# Predictions of a model fitted to DFT

Formula  Symmetry  System  Theory  E_vac − EF [eV]
Na₄Li₂S  P4/nmm  (1 0 1) face  ML-r2SCAN meta-GGA  2.52
Ag7Au4Te  Immm  (001) surface  ML-r2SCAN meta-GGA  4.66
CoNi₇B₈  Cmm2  (1 0 0) face  ML-r2SCAN meta-GGA  5.18
Ca₁₁Ga₄₅Pt  P2₁  (0 0 1) face  ML-r2SCAN meta-GGA  3.94
Lu₃PbN  Pm3̄m  (1 1 0) face  ML-r2SCAN meta-GGA  3.05
LaNi₂Ga  R3̄m  (0001) face  ML-r2SCAN meta-GGA  2.10
Au5In2  C2/m  (10-1) surface  ML-DFT (PBEsol)  4.61
LiGeS₂  R3̄m  (011̄2) face  ML-r²SCAN+rVV10  4.98
W₂Hg₂O  Fd3̄m  (2 1 1) face  ML-r²SCAN+rVV10  4.45
Sr₈AgGa₂  Cm  (1 0 1) face  ML-r2SCAN meta-GGA  2.57
SrPd₂  Fd3̄m  (3 1 1) face  ML-r2SCAN meta-GGA  3.13
ZrZnGe  P4/nmm  (1 0 0) face  ML-r2SCAN meta-GGA  4.20